Estimated by a model fitted to DFT

| Compound | Functional | Work of separation [J/m2] |
|---|---|---|
| Cmcm SrSn(001) on P63/mmc Ta2GaC(0001) | ML-predicted r2SCAN+rVV10 | 2.12 |
| tetragonal WSi2(101) deposited on tetragonal VNi3(112) | ML-predicted r2SCAN+rVV10 | 4.75 |